Machine-learning estimates, not calculations

| compound | method | remark | result |
|---|---|---|---|
| Sr(001)/TiSi2(010) (C54 type) | estimated r2SCAN+rVV10 | this method has passed no lab check, and failed one on pairs that react | work of separation (WoS) 1.83 J m⁻² |
| β-DyH2(110)/TaN(10-11) (P-62m) stack | estimated r2SCAN+rVV10 | - | work of interfacial separation 2.16 J m⁻² |
| hexagonal Hf5Al3N(10-10)/cubic Co2MnGa(110) stack | estimated r2SCAN+rVV10 | - | work of interfacial separation 3.86 J m⁻² |
| Ta(110) on Si2N2O(010) (sinoite structure) | estimated r2SCAN+rVV10 | this method failed its lab check | work of separation (WoS) 2.91 J m⁻² |